Estimates from a network trained on simulations for materials that may not exist (not first-principles results):

Calculations on ScMgCuAu [Cmmm] with ML-r2SCAN meta-GGA yield a plasma frequency of 5.62 eV.
With ML-r2SCAN meta-GGA, we obtain for TiNb11 [Cmmm] a plasma frequency of 6.27 eV.
With ML-r2SCAN meta-GGA, we obtain for Y2Ni3IrGe4 [P4mm] a plasma frequency of 4.40 eV.
Calculations on Ir6In5B2 [P-62m] with ML-r2SCAN meta-GGA yield a plasma frequency of 3.71 eV.
Calculations on Cu5Co4 [C2/m] with ML-r2SCAN meta-GGA yield a plasma frequency of 6.32 eV.
With ML-r2SCAN meta-GGA, we obtain for Sr3Zn2Ni12Pd5Au4 [Cmcm] a plasma frequency of 3.01 eV.
With ML-r2SCAN meta-GGA, we obtain for Sr4MgAl4In3Ga8 [R-3m] a plasma frequency of 4.10 eV.
Calculations on Cr6B [I4/mcm] with ML-r2SCAN meta-GGA yield a plasma frequency of 1.82 eV.